Output of a DFT surrogate for possibly hypothetical materials

We ran ML-r²SCAN on the (103) tetragonal ThCu2Ge2 surface (I4/mmm, #139) and found that its r²SCAN adsorption energy of O is -1.54 eV.
We ran an ML model of the study of adsorption in HSE06+D4 (starting from r²SCAN's structures) on the (10-2) monoclinic Ti3In5Ir2O5 surface (C2/m, #12) and found that its HSE06-D4 adsorption energy of CO is -1.76 eV.
When the (100) orthorhombic LaAlO3 surface (Pna21, #33) is calculated with ML-RPBE, the ΔE_N (RPBE) is 1.77 eV.
We ran ML-RPBE on the (310) tetragonal Pd5Cd5Sb surface (I4mm, #107) and found that its ΔE_N (RPBE) is 1.75 eV.
When the (110) monoclinic Zn3SeS2 surface (Cc, #9) is calculated with an ML model of the study of adsorption in HSE06+D4 (starting from r²SCAN's structures), the energy change on nitrogen adsorption using the HSE06 hybrid functional with Grimme's D4 dispersion is 2.55 eV.
When the (10-11) trigonal MnAg3In4 surface (P-3m1, #164) is calculated with ML-RPBE, the ΔE_ads(CO) at the RPBE level is -0.42 eV.
We ran ML-r²SCAN on the (111) cubic YRhPdIn surface (F-43m, #216) and found that its r²SCAN adsorption energy of F is -2.26 eV.
We ran ML-RPBE on the (011) orthorhombic UCoAl surface (Imma, #74) and found that its ΔE_H (RPBE) is -0.44 eV.
When the (01-18) rhombohedral C5Hf2N3 surface (R-3m, #166) is calculated with ML-r²SCAN, the CO adsorption energy (r2SCAN) is -0.98 eV.
When the (10-12) hexagonal ErAgSn surface (P63mc, #186) is calculated with ML-RPBE, the ΔE_ads(OH) at the RPBE level is -2.03 eV.
When the (010) orthorhombic Ca3Cu3In surface (Cmcm, #63) is calculated with ML-RPBE, the ΔE_H (RPBE) is -0.40 eV.
When the (100) cubic ScZr3N4 surface (Pm-3m, #221) is calculated with ML-RPBE, the ΔE_H (RPBE) is -0.15 eV.